{"formula": "glassy AlLaSiON (30.4 at.% Al, 7.6 at.% La, 4.2 at.% Si, 42.8 at.% O and 15 at.% N)", "xc": "ML-r2SCAN+rVV10", "remark": "a learned potential made the glass", "per-atom formation energy [eV/atom]": -2.8}
{"formula": "glassy LaHfON (28.9 at.% La, 14.9 at.% Hf, 22.5 at.% O and 33.7 at.% N)", "xc": "ML-r2SCAN+rVV10", "remark": "a learned potential made the glass", "per-atom formation energy [eV/atom]": -2.4}
{"formula": "glassy Se-Ge-Sb-S (39 at.% Ge, 17 at.% Sb and 3 at.% S, balance Se)", "xc": "ML-r2SCAN+rVV10", "remark": "a learned potential made the glass", "per-atom formation energy [eV/atom]": -0.1}
{"formula": "glassy SiLaON (26.2 at.% Si, 14.8 at.% La, 27.7 at.% O and 31.3 at.% N)", "xc": "ML-r2SCAN+rVV10", "remark": "a learned potential made the glass", "per-atom formation energy [eV/atom]": -2.3}
{"formula": "melt-quenched amorphous Ni-B-Hf (28 at.% B and 5 at.% Hf, balance Ni)", "xc": "ML-r2SCAN", "remark": "a learned potential made the glass", "per-atom formation energy [eV/atom]": -0.2}
{"formula": "glassy Sn-Hf-Ti-O (cation ratio Sn:Hf:Ti = 71:21:8)", "xc": "ML-r2SCAN+rVV10", "remark": "a learned potential made the glass", "per-atom formation energy [eV/atom]": -2.3}
{"formula": "glassy Se-Ge-Ti (23 at.% Ge and 12 at.% Ti, balance Se)", "xc": "ML-r2SCAN+rVV10", "remark": "a learned potential made the glass", "per-atom formation energy [eV/atom]": -0.4}
{"formula": "melt-quenched amorphous Fe-Co-B (23 at.% Co and 17 at.% B, balance Fe)", "xc": "ML-r2SCAN", "remark": "a learned potential made the glass", "per-atom formation energy [eV/atom]": 0.0}
{"formula": "glassy silicon hafnium yttrium titanium oxide (Hf/(Si+Hf+Y+Ti) = 0.21, Y/(Si+Hf+Y+Ti) = 0.17, Ti/(Si+Hf+Y+Ti) = 0.06)", "xc": "ML-r2SCAN+rVV10", "remark": "a learned potential made the glass", "per-atom formation energy [eV/atom]": -3.3}
{"formula": "glassy lanthanum hafnium strontium oxide (Hf/(La+Hf+Sr) = 0.13, Sr/(La+Hf+Sr) = 0.12)", "xc": "ML-r2SCAN+rVV10", "remark": "a learned potential made the glass", "per-atom formation energy [eV/atom]": -3.6}
{"formula": "melt-quenched amorphous Co-Fe-Ta-Nb (28 at.% Fe, 13 at.% Ta and 13 at.% Nb, balance Co)", "xc": "ML-r2SCAN", "remark": "a learned potential made the glass", "per-atom formation energy [eV/atom]": 0.1}
{"formula": "amorphous Hf83Nb17 oxide", "xc": "ML-r2SCAN+rVV10", "remark": "a learned potential made the glass", "per-atom formation energy [eV/atom]": -3.6}
{"formula": "glassy SiCaAlON (27 at.% Si, 7.9 at.% Ca, 4.8 at.% Al, 42.8 at.% O and 17.5 at.% N)", "xc": "ML-r2SCAN+rVV10", "remark": "a learned potential made the glass", "per-atom formation energy [eV/atom]": -2.5}
{"formula": "glassy N-Zr (39 at.% Zr, balance N, density 2.971 g/cm³)", "xc": "ML-r2SCAN+rVV10", "remark": "a learned potential made the glass", "per-atom formation energy [eV/atom]": -1.5}
{"formula": "amorphous Zn81Sb19 oxide", "xc": "ML-r2SCAN+rVV10", "remark": "a learned potential made the glass", "per-atom formation energy [eV/atom]": -1.6}
{"formula": "glassy Se-Te-Ga (28 at.% Te and 26 at.% Ga, balance Se)", "xc": "ML-r2SCAN+rVV10", "remark": "a learned potential made the glass", "per-atom formation energy [eV/atom]": -0.3}
{"formula": "melt-quenched amorphous Ni-B-Si (34 at.% B and 5 at.% Si, balance Ni)", "xc": "ML-r2SCAN", "remark": "a learned potential made the glass", "per-atom formation energy [eV/atom]": -0.2}
{"formula": "glassy Se-Sb-Ge (27 at.% Sb and 7 at.% Ge, balance Se)", "xc": "ML-r2SCAN+rVV10", "remark": "a learned potential made the glass", "per-atom formation energy [eV/atom]": -0.2}
{"formula": "glassy Te-Ge-Ga-Si (34 at.% Ge, 16 at.% Ga and 15 at.% Si, balance Te)", "xc": "ML-r2SCAN+rVV10", "remark": "a learned potential made the glass", "per-atom formation energy [eV/atom]": 0.0}
{"formula": "amorphous Al45Ba44Si11 oxide", "xc": "ML-r2SCAN+rVV10", "remark": "a learned potential made the glass", "per-atom formation energy [eV/atom]": -3.2}
{"formula": "glassy hafnium zirconium boron titanium oxide (Zr/(Hf+Zr+B+Ti) = 0.23, B/(Hf+Zr+B+Ti) = 0.08, Ti/(Hf+Zr+B+Ti) = 0.05)", "xc": "ML-r2SCAN+rVV10", "remark": "a learned potential made the glass", "per-atom formation energy [eV/atom]": -3.6}
{"formula": "glassy Ti-Te-O (cation ratio Ti:Te = 61:39)", "xc": "ML-r2SCAN+rVV10", "remark": "a learned potential made the glass", "per-atom formation energy [eV/atom]": -2.4}
{"formula": "melt-quenched amorphous Fe-B-Si-Cr (29 at.% B, 7 at.% Si and 3 at.% Cr, balance Fe)", "xc": "ML-r2SCAN", "remark": "a learned potential made the glass", "per-atom formation energy [eV/atom]": 0.0}
{"formula": "amorphous Ni5As4Se76Ga15", "xc": "ML-r2SCAN+rVV10", "remark": "a learned potential made the glass", "per-atom formation energy [eV/atom]": -0.2}